{"formula": "rhombohedral MnCo2Ga4", "sg": "R-3m, no. 166", "xc": "ML-r2SCAN, quasi-harmonic to first order", "mean linear thermal expansion coefficient at room temperature from r2SCAN [ppm/°C]": 13}
{"formula": "Y4CoZn12", "sg": "Im-3m", "xc": "ML-r2SCAN, quasi-harmonic to first order", "mean linear thermal expansion coefficient at room temperature from r2SCAN [ppm/°C]": 17}
{"formula": "half-Heusler FeTiTe", "xc": "ML-r2SCAN, quasi-harmonic to first order", "mean linear thermal expansion coefficient at room temperature from r2SCAN [ppm/°C]": 8}
{"formula": "Ta4SnGeO13", "sg": "C2/c", "xc": "ML-DFT-r2SCAN", "average linear thermal expansion coefficient at room temperature [ppm/°C]": 5}
{"formula": "rhombohedral CdGaAsS", "sg": "R3m, no. 160", "xc": "ML-r2SCAN+rVV10, quasi-harmonic to first order", "mean linear thermal expansion coefficient at room temperature from r2SCAN [ppm/°C]": 5}
{"formula": "Ba4Bi7SbPd4O20", "sg": "P1", "xc": "ML-DFT-r2SCAN", "average linear thermal expansion coefficient at room temperature [ppm/°C]": 9}
{"formula": "monoclinic CrHfO2N", "sg": "Cc, no. 9", "xc": "ML-r2SCAN, quasi-harmonic to first order", "mean linear thermal expansion coefficient at room temperature from r2SCAN [ppm/°C]": 5}
{"formula": "tetragonal Zr2MnGe18Ru9", "sg": "I-42d, no. 122", "xc": "ML-DFT-r2SCAN", "average linear thermal expansion coefficient at room temperature [ppm/°C]": 9}
{"formula": "tetragonal ThCu2Ge2", "sg": "I4/mmm, no. 139", "xc": "ML-r2SCAN, quasi-harmonic to first order", "mean linear thermal expansion coefficient at room temperature from r2SCAN [ppm/°C]": 13}
{"formula": "Ni2Cd3Ge", "sg": "Pm", "xc": "ML-r2SCAN+rVV10, quasi-harmonic to first order", "mean linear thermal expansion coefficient at room temperature from r2SCAN [ppm/°C]": 16}
{"formula": "trigonal Sr3Ga3SbTi2O14", "sg": "P321, no. 150", "xc": "ML-DFT-r2SCAN", "average linear thermal expansion coefficient at room temperature [ppm/°C]": 7}
{"formula": "trigonal CaIr3O6", "sg": "P-3m1, no. 164", "xc": "ML-r2SCAN, quasi-harmonic to first order", "mean linear thermal expansion coefficient at room temperature from r2SCAN [ppm/°C]": 7}
{"formula": "monoclinic Ca6Pd5", "sg": "C2/m, no. 12", "xc": "ML-r2SCAN, quasi-harmonic to first order", "mean linear thermal expansion coefficient at room temperature from r2SCAN [ppm/°C]": 16}
{"formula": "NiSe", "sg": "Pca21", "xc": "ML-DFT-r2SCAN", "average linear thermal expansion coefficient at room temperature [ppm/°C]": 12}
{"formula": "ZnSiN2", "sg": "P-4m2", "xc": "ML-r2SCAN, quasi-harmonic to first order", "mean linear thermal expansion coefficient at room temperature from r2SCAN [ppm/°C]": 4}
{"formula": "triclinic InTeSe2", "sg": "P1, no. 1", "xc": "ML-r2SCAN+rVV10", "average linear thermal expansion coefficient at room temperature [ppm/°C]": 13}